This document contains no calculations or measurements, only machine-learned estimates of what each named method would give. Some random noise has been added.

For Sr5Ge3 (relaxed from COD 8101451) on Ge(110) with the Sc_i defect at the interface (remark: an idealized interface), the dopant segregation energy at the ML-r2SCAN level of theory is -1.71 eV.
At the ML-r2SCAN level, the segregation energy per atom (most stable interface position minus a position inside the semiconductor) for an interstitial Li atom where Ti3Cu4 meets Si(110) (remark: an idealized interface) is about -0.9 eV.
The ML-r2SCAN functional places the interfacial segregation energy (energy at the preferred interface site, taking the semiconductor interior as zero) for the Gd3Si5 (AlB2 type with ordered vacancies)/Ge(111) interface with S occupying one Ge site (remark: an idealized interface) at -3.3 eV.
Going by ML-r2SCAN, the segregation energy per dopant atom for S on the Si sublattice in the interfacial region of amorphous Zr0.9Al0.1O1.95/Si(001) (remark: an idealized interface; a learned potential made the glass) should be about -1.6 eV.
This section concerns Ti at an interstitial site where TaPd2 meets Ge(110) (remark: an idealized interface), whose best-site segregation energy (interface minus semiconductor interior) in ML-r2SCAN is -2.95 eV.
